According to ML-r2SCAN, the (20-25) surface of Zr4Al6ZnGe (R-3m) has an electron work function of 3.95 eV.
At the ML-r2SCAN level, SrBeSe2 (Pnma) shows a CBM effective mass of 0.58 m₀.
At the ML-r²SCAN with HSE06 band edges level, a film of ScCo on 4H-SiC (000-1) (remark: this method failed a lab check) shows a Schottky barrier to the conduction band of 1.64 eV.
According to ML-r2SCAN, SmGaSi3 (001) (I4mm) has an electron work function of 4.40 eV.
At the ML-r2SCAN level, V4Mo3Ru (P-3m1) shows an estimated bandgap energy of 0.00 eV.
According to ML-HSE06, ZnAl2O4 (Pnma) (remark: without LO-TO splitting) has a highest phonon wavenumber at q = 0 (without LO–TO splitting) of 838 cm-1.
According to ML-HSE06, Ca4Nb2S9 (10-3) (P21/c) (from the bulk band edges) has an ionisation energy of 6.28 eV.
At the ML-r²SCAN with HSE06's shift level, glassy Ge48As13Se14S25 (at.%) (remark: a learned potential made the glass; this method failed a lab check) shows an estimated Tauc optical gap of 0.75 eV.